| crystal | space group | functional | remark | result |
|---|---|---|---|---|
| Cu2GeSe3TeZn | P1 | ML-hybrid DFT (HSE06) | - | estimated electronic band gap 0.90 eV |
| B2Hf4N5 | C2/m | ML-DFT (r2SCAN) | - | compression modulus 263 GPa |
| Al2AsGa2Sb3Si4 | Cmcm | ML-r²SCANh | - | static k value 11.7 |
| ZrO2 covered by V3Ag | - | ML-DFT (r2SCAN) | a learned potential made the glass; this method failed a lab check | effective gate work function φm,eff 3.92 eV |